{"compound": "Ba3MgHfWO9", "space_group": "P63mc", "system": "neutral O vacancy, O-rich", "method": "ML-r2SCAN", "energy of formation [eV]": 6.04}
{"compound": "AgZn3InS5", "space_group": "C2221", "system": "neutral In vacancy, In-rich", "method": "ML-r2SCAN", "energy of formation [eV]": 4.54}
{"compound": "YVO4", "space_group": "I41/amd", "system": "neutral Y vacancy, Y-rich", "method": "ML-r2SCAN", "energy of formation [eV]": 16.00}
{"compound": "hexagonal FeSi", "space_group": "P6/mmm", "system": "neutral vacancy on the silicon sublattice (V_Si), Si-rich", "method": "ML-r2SCAN", "energy of formation [eV]": 1.98}
{"compound": "rhombohedral ZnAl3ZrN5", "space_group": "R3m", "system": "neutral vacancy on the nitrogen sublattice (V_N), N-rich", "method": "ML-r2SCAN", "energy of formation [eV]": 3.26}
{"compound": "Hg3In2Se6", "space_group": "C2", "system": "neutral Se vacancy, Se-rich", "method": "ML-r2SCAN", "energy of formation [eV]": 1.35}
{"compound": "tetragonal AgMg15Th16N32", "space_group": "I4/m", "system": "neutral vacancy on the nitrogen sublattice (V_N), N-rich", "method": "ML-r2SCAN", "energy of formation [eV]": 0.04}
{"compound": "tetragonal Mn2Ga5", "space_group": "P4/mbm", "system": "neutral vacancy on the manganese sublattice (V_Mn), Mn-rich", "method": "ML-r2SCAN", "energy of formation [eV]": 0.89}
{"compound": "Y3ThN4", "space_group": "R-3m", "system": "neutral Y vacancy, Y-rich", "method": "ML-r2SCAN", "energy of formation [eV]": 3.87}
{"compound": "triclinic MnO(OH)·H2O", "space_group": "P1", "system": "neutral vacancy on the oxygen sublattice (V_O), O-rich", "method": "ML-r²SCAN+U", "energy of formation [eV]": 1.64}
{"compound": "monoclinic MgNiAs2O7", "space_group": "P21/c", "system": "neutral vacancy on the oxygen sublattice (V_O), O-rich", "method": "ML-r²SCAN+U", "energy of formation [eV]": 2.28}
{"compound": "monoclinic Ga4TiO8", "space_group": "C2/m", "system": "neutral vacancy on the oxygen sublattice (V_O), O-rich", "method": "ML-r²SCAN+rVV10", "energy of formation [eV]": 4.49}
{"compound": "monoclinic BiTaO4", "space_group": "P2/c", "system": "neutral vacancy on the tantalum sublattice (V_Ta), Ta-rich", "method": "ML-r2SCAN", "energy of formation [eV]": 14.74}
{"compound": "orthorhombic MgB2C2", "space_group": "Cmce", "system": "neutral vacancy on the boron sublattice (V_B), B-rich", "method": "ML-r2SCAN", "energy of formation [eV]": 4.91}
{"compound": "monoclinic AgZn2InS4", "space_group": "Cm", "system": "neutral vacancy on the silver sublattice (V_Ag), Ag-rich", "method": "ML-r²SCAN+rVV10", "energy of formation [eV]": 0.67}
{"compound": "rhombohedral Ti7C6N", "space_group": "R-3", "system": "neutral vacancy on the nitrogen sublattice (V_N), N-rich", "method": "ML-r2SCAN", "energy of formation [eV]": 3.00}